Machine-learning estimates for known or invented materials (not simulated directly):

Crystal, Space group, Functional, Perceptual lightness L*
BaRu2As2, "C2/c, No. 15", ML-DFT-r2SCAN, 73